Estimated by a model fitted to DFT

Re(0001) on IrSi(011) (MnP structure) by surrogate r2SCAN+rVV10 (remark: this method has passed no lab check, and failed one on pairs that react) -> work of separation 3.9 J m⁻²
Fm-3m Ir(100) deposited on P6<sub>3</sub>/mmc PtSn(10-11) by surrogate r2SCAN+rVV10 -> work of separation 3.7 J m⁻²
P-3m1 Mg3Sb2(10-11) on I4122 CdAs2(100) by surrogate r2SCAN+rVV10 -> work of separation 0.9 J m⁻²
C2/m Pt<sub>3</sub>Si(10-1) deposited on Pnma CaTiO<sub>3</sub>(001) by surrogate r2SCAN+rVV10 (remark: this method failed a lab check: work of separation) -> work of separation 1.6 J m⁻²
I4/mmm In(001) on I-42d CuGaTe2(110) by surrogate r2SCAN+rVV10 (remark: this method failed a lab check: work of separation) -> work of separation 0.7 J m⁻²
Fm-3m Co(111) deposited on Fm-3m LaSb(100) by surrogate r2SCAN+rVV10 -> work of separation 2.2 J m⁻²
Fm-3m Pd(111) on Fm-3m PbSe(110) by surrogate r2SCAN+rVV10 (remark: this method failed a lab check: work of separation) -> work of separation 1.8 J m⁻²
Fm-3m MgSe(100) deposited on Fd-3m Si(111) by surrogate r2SCAN+rVV10 -> work of separation 1.1 J m⁻²
I4/mmm Pa(101) deposited on I4/mmm ZrH<sub>2</sub>(112) by surrogate r2SCAN+rVV10 -> work of separation 2.8 J m⁻²
P6<sub>3</sub>/mmc Sr(10-11) deposited on I4/mmm In(110) by surrogate r2SCAN+rVV10 -> work of separation 1.5 J m⁻²
I4/m Ti<sub>4</sub>O<sub>5</sub>(001) deposited on P4/nmm LaSF(001) by surrogate r2SCAN+rVV10 (remark: this method failed a lab check: work of separation) -> work of separation 1 J m⁻²
Fm-3m KF(100) deposited on I-42d MgSiAs<sub>2</sub>(001) by surrogate r2SCAN+rVV10 -> work of separation 0.2 J m⁻²
Pnnm CuSe<sub>2</sub>(001) deposited on Fm-3m Ni(111) by surrogate r2SCAN+rVV10 -> work of separation 2.7 J m⁻²
Cmc21 MoP2(010) on R-3m Ti8C5(01-15) by surrogate r2SCAN+rVV10 -> work of separation 2.8 J m⁻²
Fm-3m PaN(100) deposited on Fm-3m Co<sub>2</sub>FeAl(100) by surrogate r2SCAN+rVV10 -> work of separation 4.1 J m⁻²
Pm-3n V<sub>3</sub>Si(100) deposited on P6<sub>3</sub>mc CdSe(11-20) by surrogate r2SCAN+rVV10 (remark: this method failed a lab check: work of separation) -> work of separation 1.9 J m⁻²
I41/amd YSi2(103) on Im-3m Ta(111) by surrogate r2SCAN+rVV10 -> work of separation 3.9 J m⁻²
P63/mmc V2AlC(0001) on P4/mbm Hf3Ge2(100) by surrogate r2SCAN+rVV10 -> work of separation 3.8 J m⁻²
P6<sub>3</sub>/m Nb<sub>3</sub>Se<sub>4</sub>(10-10) deposited on R3m InSe(0001) by surrogate r2SCAN+rVV10 (remark: this method failed a lab check: work of separation) -> work of separation 0.6 J m⁻²
Im-3m Ta(110) deposited on Pm-3m LaSn<sub>3</sub>(111) by surrogate r2SCAN+rVV10 -> work of separation 2.8 J m⁻²